# Learned estimates of DFT results for known or invented materials (not first-principles results)

[ML-r²SCAN+rVV10] non-crystalline C18Si82 (2.201 g/cm3) (remark: a learned potential made the glass): Young's modulus E = 118 GPa
[ML-r²SCAN+rVV10] non-crystalline HfO2-SrO-ZrO2-Al2O3 (molar ratio 70.1:17.5:9.3:3.1) (remark: a learned potential made the glass): Young's modulus E = 123 GPa